Surrogate-model predictions

ML-r2SCAN predicts that the interstitial Pd atom with charge 0 in YF3 (orthorhombic) has a migration barrier of 0.81 eV.
ML-predicted r2SCAN gives interstitial Co in the 0 charge state in ZnO (wurtzite) a migration barrier of 0.48 eV.